Surrogate-model predictions

Cmcm Pd3Te2(110) on I4/mmm Mn2Au(001) | ML-predicted r²SCAN+rVV10 | work of separation: 2.7 J m-2
Cu(001)/WSi2(001) | ML-predicted r²SCAN+rVV10 (remark: this method has passed no lab check, and failed one on pairs that react) | work of separation: 3.38 J m-2
Cmc21 WP2(010) on Pnma Ca2SiO4(110) | ML-predicted r²SCAN+rVV10 (remark: this method failed a lab check: work of separation) | work of separation: 0.43 J m-2
Fd-3m PrPt2(100) on Fd-3m HfMo2(110) | ML-predicted r²SCAN+rVV10 | work of separation: 4.09 J m-2
rhombohedral CuInO2(11-20) on top of cubic CsPbBr3(100) | ML-predicted r²SCAN+rVV10 | work of separation: 0.8 J m-2
cubic ThRh3(100) on top of hexagonal YSF(10-10) | ML-predicted r²SCAN+rVV10 (remark: this method failed a lab check: work of separation) | work of separation: 1.9 J m-2
P63/mmc Ru(0001) on Pnma Cr3C2(001) | ML-predicted r²SCAN+rVV10 | work of separation: 5.31 J m-2
cubic Nb(110) on top of tetragonal Na2HgO2(001) | ML-predicted r²SCAN+rVV10 (remark: this method failed a lab check: work of separation) | work of separation: 4.03 J m-2
cubic PbSe(100) on top of orthorhombic Na2PtO2(010) | ML-predicted r²SCAN+rVV10 | work of separation: 0.75 J m-2
P63/mmc Ho(0001) on P-3m1 PtTe2(0001) | ML-predicted r²SCAN+rVV10 | work of separation: 2.17 J m-2
hexagonal C(0001) on top of hexagonal TaSi2(10-10) | ML-predicted r²SCAN+rVV10 | work of separation: 0.9 J m-2
cubic Rb2SnCl6(110) on top of cubic KMgH3(110) | ML-predicted r²SCAN+rVV10 | work of separation: 0.27 J m-2
cubic YZn(100) on top of tetragonal HfO2(100) | ML-predicted r²SCAN+rVV10 (remark: this method failed a lab check: work of separation) | work of separation: 2.34 J m-2
cubic Ba3SnO(100) on top of cubic PdCu3(100) | ML-predicted r²SCAN+rVV10 | work of separation: 2.12 J m-2
hexagonal Tl(10-11) on top of cubic SrSe(100) | ML-predicted r²SCAN+rVV10 (remark: this method failed a lab check: work of separation) | work of separation: 0.48 J m-2
cubic YPd3(100) on top of cubic LiF(100) | ML-predicted r²SCAN+rVV10 (remark: this method failed a lab check: work of separation) | work of separation: 0.79 J m-2